Approximate values: calculated results with some random noise added.

For a system consisting of Hf-site Ca adjacent to Hf-site Ba in monoclinic HfO<sub>2</sub> (P2<sub>1</sub>/c) (remark: the host may rearrange around Ba_Hf–Ca_Hf(+1); a lower state of Ba_Hf–Ca_Hf(+1) may be missing; the host may rearrange around Ba_Hf–Ca_Hf(0)), the approximate r2SCAN meta-GGA (+1/0) CTL above the VBM is -0.10 eV.
If you need the (+1/−1) CTL above the VBM for the O self-interstitial adjacent to La-site Hf in hexagonal La<sub>2</sub>O<sub>3</sub>, approximate PBE0 gives about 1.9 eV.
Within the approximate r2SCAN meta-GGA approximation, the (+3/+2) CTL above the VBM for Zr-site Y adjacent to O-site N in ordered Hf<sub>0.5</sub>Zr<sub>0.5</sub>O<sub>2</sub> (Pc, chemically ordered alloy) takes the value about 0.55 eV.
Within approximate PBE0, the (+1/0) CTL above the VBM for the O self-interstitial adjacent to Al-site Y in alpha-Al<sub>2</sub>O<sub>3</sub> (R-3c) comes to 1.4 eV.
The approximate PBE0 functional places the (−2/−3) CTL above the VBM for an O-site vacancy adjacent to Hf-site La in hafnon (HfSiO<sub>4</sub>) at 7.81 eV.
[approximate HSE06 hybrid DFT] The (+1/−1) CTL above the VBM for H at an interstitial site adjacent to a S-site vacancy in sphalerite (ZnS) is about 2.56 eV.
Note on F at an interstitial site adjacent to Hf-site Ti in monoclinic HfO<sub>2</sub> (remark: Ti_Hf–F_i can rearrange into a lower defect): (−2/−3) CTL above the VBM with approximate HSE06 hybrid DFT is about 5.0 eV.
Here the (+1/0) CTL above the VBM for the O self-interstitial adjacent to H at an interstitial site in quartz (SiO<sub>2</sub>) (P3<sub>2</sub>21) is given by approximate PBE0 as 2.4 eV.
Method: approximate HSE06 hybrid DFT; property: (+2/+1) CTL above the VBM; structure: Bi on Si's site next to interstitial N in diamond cubic Si (Fd-3m); value: -0.35 eV.
For the (+1/0) CTL above the VBM of a Mg-site vacancy in MgO, approximate HSE06 hybrid DFT yields about 0.15 eV.
System: C on O's site next to Mg on Si's site in α-quartz SiO2 (P3221) (remark: C_O–Mg_Si(+1) may not be converged); functional: approximate PBE0; (+1/0) CTL above the VBM: about 4.60 eV.
Within the approximate PBE0 approximation, the (+5/+3) CTL above the VBM for Ga-site Zn adjacent to O-site S in monoclinic Ga<sub>2</sub>O<sub>3</sub> (remark: S_O–Zn_Ga(+5) can rearrange into a lower defect; S_O–Zn_Ga(+5) has rearranged away from the named sites; S_O–Zn_Ga(+5) may not be converged; the host may rearrange around S_O–Zn_Ga(+5)) takes the value 2.21 eV.
Within the approximate HSE06 hybrid DFT approximation, the (−2/−3) CTL above the VBM for a N-site vacancy adjacent to Si-site Hf in β-Si<sub>3</sub>N<sub>4</sub> takes the value about 5.70 eV.
For a S-site vacancy adjacent to Zn-site Al in cubic ZnS, approximate r2SCAN meta-GGA gives the (+3/+1) CTL above the VBM as 0.95 eV.
For reference, the approximate HSE06 hybrid DFT (−1/−2) CTL above the VBM for B-site Mg adjacent to B-site Mg in zinc-blende BN is 2.49 eV.
The approximate HSE06 hybrid DFT prediction for the (+1/0) CTL above the VBM of Ca on Y's site next to Si on Y's site in cubic Y2O3 (Ia-3) is about 1.1 eV.
